Machine-learning estimates, not calculations

* Pm-3m PdCu3(100) on P63/mmc Tb(0001): surrogate r2SCAN+rVV10 W$_{sep}$ 3.57 J/m^2